At the ML-r²SCAN level, Ti3Cu4 on AlGaN2(000-1) shows an interface energy of -0.4 J/m².
According to ML-r²SCAN, ScPd on InAlAs2(110) has an interface energy of 0.0 J/m².
According to ML-r²SCAN, a Sn/Cd2SeTe(110) stack has an interface energy of 0.4 J/m².
According to ML-r²SCAN, WSi2 on 4H-SiC(0001) has an interface energy of 2.4 J/m².
According to ML-r²SCAN, a Ru2Si/InGaP2(001) stack has an interface energy of 0.6 J/m².
At the ML-r²SCAN level, a MnSi/InAlAs2(001) stack shows an interface energy of 2.1 J/m².
According to ML-r²SCAN, a ZrCr2/ZnS(110) stack has an interface energy of -0.2 J/m².
At the ML-r²SCAN level, Sn on GaAs(110) shows an interface energy of 0.5 J/m².